Q: What does ML-r2SCAN+rVV10 with HSE06 band edges give for P42/mnm SnO2(100) on Pnna GeAsSe(001)?
A: The valence band offset of SnO2 with respect to GeAsSe is -2.5 eV.

Q: What does ML-r2SCAN+rVV10 with HSE06 band edges give for NdSF(001) (P4/nmm) on MoTe2(0001) (P63/mmc) (remark: 4f levels left out)?
A: The valence band offset of NdSF with respect to MoTe2 is -1.7 eV.